Machine-learning estimates for known or invented materials

According to ML-r2SCAN+rVV10 shifted to the HSE06 gap, C<sub>7</sub>H<sub>7</sub>MgBiO<sub>6</sub> (No. 15) has a real refractive index (589 nm) of 1.86.